Machine-learning estimates, not calculations

Sc(0001) on LiCl(110) (rock salt structure); estimated r2SCAN+rVV10 (remark: this method failed a lab check: a work of adhesion's change between two substrates); work of separation (WoS) 0.89 J m-2
Fm-3m Pt(111) on Pn-3m Ag2O(100); estimated r2SCAN+rVV10 (remark: this method failed a lab check: work of separation); work of interfacial separation 2.46 J m-2
Zr (0001)/TiN (001); estimated r2SCAN+rVV10 (remark: this method has passed no lab check, and failed one on pairs that react); work of separation (WoS) 3.25 J m-2
I4/mmm NbGa3(101) on R-3m Ge4As2Te7(0001); estimated r2SCAN+rVV10 (remark: this method failed a lab check: work of separation); work of interfacial separation 1.18 J m-2
CuAu3 (110)/Pd (110) interface; estimated r2SCAN+rVV10; work of interfacial separation 3.98 J m-2
Ba2Nb5O9 (001)/ZrTe2 (0001) interface; estimated r2SCAN+rVV10; work of interfacial separation 1.12 J m-2
Bi2Al4O9 (001)/Ga2AsP (001) [zincblende (100)] interface; estimated r2SCAN+rVV10; work of interfacial separation 1.07 J m-2
TiN (100)/ZrRh3 (110) interface; estimated r2SCAN+rVV10; work of interfacial separation 2.82 J m-2